ML estimates for materials that may not exist (not calculations).

Calculations on Fm-3m TiN(100) on Pnnm FeP2(101) with ML-r2SCAN+rVV10 with HSE06 band edges (remark: this method failed a lab check) yield a Schottky barrier to the conduction band of 0.77 eV.
Calculations on CoSi2(111) (Fm-3m)/CaS(100) (Fm-3m) with ML-r2SCAN+rVV10 with HSE06 band edges (remark: this method failed a lab check) yield a Schottky barrier to the conduction band of 1.32 eV.
With ML-r2SCAN+rVV10 with HSE06 band edges, we obtain for IrO2(100) (P4_2/mnm)/MnO2(100) (P4_2/mnm) (remark: this method failed a lab check) a Schottky barrier to the conduction band of 0.36 eV.
With ML-r2SCAN+rVV10 with HSE06 band edges, we obtain for Nb(100) (Im-3m)/CaCO3(10-14) (R-3c) (remark: this method failed a lab check) a Schottky barrier to the conduction band of 2.23 eV.
Calculations on TaB2(10-12) (P6/mmm)/BaTiO3(010) (Amm2) with ML-r2SCAN+rVV10 with HSE06 band edges (remark: this method failed a lab check) yield a Schottky barrier to the conduction band of 0.19 eV.
With ML-r2SCAN+rVV10 with HSE06 band edges, we obtain for Pt(100) (Fm-3m)/ZnSb(100) (Pbca) (remark: this method failed a lab check) a Schottky barrier to the conduction band of 0.66 eV.
With ML-r2SCAN+rVV10 with HSE06 band edges, we obtain for Co(0001) (P6_3/mmc)/HfSiO4(101) (I4_1/amd), fit 3 (remark: this method failed a lab check) a Schottky barrier to the conduction band of 3.78 eV.
Calculations on Cr5B3(001) (I4/mcm)/LaSeF(0001) (P6_3/mmc) with ML-r2SCAN+rVV10 with HSE06 band edges (remark: this method failed a lab check) yield a Schottky barrier to the conduction band of 0.01 eV.
Calculations on Ta5Ge3(211) (I4/mcm)/Ba3P2O8(01-15) (R-3m), fit 2 with ML-r2SCAN+rVV10 with HSE06 band edges (remark: this method failed a lab check) yield a Schottky barrier to the conduction band of 2.43 eV.
With ML-r2SCAN+rVV10 with HSE06 band edges, we obtain for NiB(010) (Cmcm)/ZnGeAs2(110) (I-42d) (remark: this method failed a lab check) a Schottky barrier to the conduction band of 0.63 eV.
Calculations on W2C(111) (Pbcn)/Bi12GeO20(100) (I23) with ML-r2SCAN+rVV10 with HSE06 band edges (remark: this method failed a lab check) yield a Schottky barrier to the conduction band of 0.87 eV.
With ML-r2SCAN+rVV10 with HSE06 band edges, we obtain for Pt(111) (Fm-3m)/KF(100) (Fm-3m) (remark: this method failed a lab check) a Schottky barrier to the conduction band of 4.79 eV.
With ML-r2SCAN+rVV10 with HSE06 band edges, we obtain for RuAl(100) (Pm-3m)/Ga4GeO8(001) (C2/m), fit 2 (remark: this method failed a lab check) a Schottky barrier to the conduction band of 0.84 eV.
Calculations on ScGe2(010) (Cmcm)/RuGa2(111) (Fddd) with ML-r2SCAN+rVV10 with HSE06 band edges (remark: this method failed a lab check) yield a Schottky barrier to the conduction band of 0.80 eV.
With ML-r2SCAN+rVV10 with HSE06 band edges, we obtain for CaTi2O4(001) (Cmcm)/Tl2BeF4(001) (Pnma) (remark: this method failed a lab check) a Schottky barrier to the conduction band of 0.87 eV.
Calculations on NbP(103) (I4_1md)/CaCd2P2(0001) (P-3m1) with ML-r2SCAN+rVV10 with HSE06 band edges (remark: this method failed a lab check) yield a Schottky barrier to the conduction band of 1.12 eV.
Calculations on NiSb(10-10) (P6_3/mmc)/Lu2Ti2O7(100) (Fd-3m) with ML-r2SCAN+rVV10 with HSE06 band edges (remark: this method failed a lab check) yield a Schottky barrier to the conduction band of 1.05 eV.
Calculations on Fe2B(101) (I4/mcm)/MgO2H2(0001) (P-3m1) with ML-r2SCAN+rVV10 with HSE06 band edges (remark: this method failed a lab check) yield a Schottky barrier to the conduction band of 2.85 eV.
With ML-r2SCAN+rVV10 with HSE06 band edges, we obtain for TiGa3(001) (I4/mmm)/AlInN2(010) (Pmc2_1) [wurtzite (10-10)] (remark: this method failed a lab check) a Schottky barrier to the conduction band of 0.42 eV.
Calculations on Ni2Si(001) (Pnma)/GeTe(11-20) (R3m) with ML-r2SCAN+rVV10 with HSE06 band edges (remark: this method failed a lab check) yield a Schottky barrier to the conduction band of 0.65 eV.
With ML-r2SCAN+rVV10 with HSE06 band edges, we obtain for CuAl(11-2) (C2/m)/Al5C3N(0001) (P6_3/mmc) (remark: this method failed a lab check) a Schottky barrier to the conduction band of 0.67 eV.
With ML-r2SCAN+rVV10 with HSE06 band edges, we obtain for Pnnm PtGe2(010) on I-42d MgSiAs2(110) (remark: this method failed a lab check) a Schottky barrier to the conduction band of 0.89 eV.
Calculations on I4/mcm Pt3Ge(112) on F-43m BeTe(110) with ML-r2SCAN+rVV10 with HSE06 band edges (remark: this method failed a lab check) yield a Schottky barrier to the conduction band of 1.70 eV.
With ML-r2SCAN+rVV10 with HSE06 band edges, we obtain for Mn2Au(001) (I4/mmm)/BeO(10-10) (P6_3mc) (remark: this method failed a lab check) a Schottky barrier to the conduction band of 4.80 eV.
Calculations on Ti(0001) (P6_3/mmc)/SeO2(100) (P4_2/mbc) with ML-r2SCAN+rVV10 with HSE06 band edges (remark: this method failed a lab check) yield a Schottky barrier to the conduction band of 1.92 eV.
Calculations on WP2(010) (Cmc2_1)/NaO(10-10) (P-62m) with ML-r2SCAN+rVV10 with HSE06 band edges (remark: this method failed a lab check) yield a Schottky barrier to the conduction band of 1.66 eV.
Calculations on Zr(0001) (P6_3/mmc)/ZrO2(110) (Fm-3m) with ML-r2SCAN+rVV10 with HSE06 band edges (remark: this method failed a lab check) yield a Schottky barrier to the conduction band of 0.58 eV.
Calculations on HfB2(0001) (P6/mmm)/PdSe2(001) (Pbca) with ML-r2SCAN+rVV10 with HSE06 band edges (remark: this method failed a lab check) yield a Schottky barrier to the conduction band of 0.34 eV.
Calculations on BaMoO3(111) (Pm-3m)/InSe(0001) (P6_3/mmc), fit 2 with ML-r2SCAN+rVV10 with HSE06 band edges (remark: this method failed a lab check) yield a Schottky barrier to the conduction band of 0.35 eV.
With ML-r2SCAN+rVV10 with HSE06 band edges, we obtain for Ti2AlN(0001) (P6_3/mmc)/MnTe(10-10) (P6_3/mmc) (remark: this method failed a lab check) a Schottky barrier to the conduction band of 0.82 eV.
With ML-r2SCAN+rVV10 with HSE06 band edges, we obtain for La(0001) (P6_3/mmc)/MgBr2(0001) (P-3m1) (remark: this method failed a lab check) a Schottky barrier to the conduction band of 0.31 eV.
Calculations on Th(100) (Fm-3m)/Cu2ZnGeS4(001) (I-42m) with ML-r2SCAN+rVV10 with HSE06 band edges (remark: this method failed a lab check) yield a Schottky barrier to the conduction band of 0.89 eV.